Estimates, from a fitted model

# ML-estimated Debye temperature Θ_D [kelvin]
LuAs0.25P0.75 is 320
Gd3In5 is 190
SbPtRh is 250
Sm4AlCd is 190
Bi2PdIr is 170
Au3ErIr (space group I4mm) is 190
YAl2PdC is 400
Ba0.72Ca0.28Ge3Pt is 270
Mo5SnGe2 is 430
La6Er3Ge3Pt11 is 200
ZnAg2O2 is 220
GdZnCu4 is 290
Ta2SnC is 300
LuNi0.204Au0.476Si3.13 is 380
Ba3ReS2O5 is 260
LuMn6Ga0.26Ge5.74 is 460
CrSI is 220
NiGeAu is 240
SrAs3 (space group I4/mmm) is 230
Sr2Fe0.1Mn1.9CuAs2O2 is 260
Ca3NiRhO6 is 420
Pb0.09Sn0.91Se0.4Te0.6 is 190
AlGeTe3 is 190
Nb0.8Hf0.2 is 230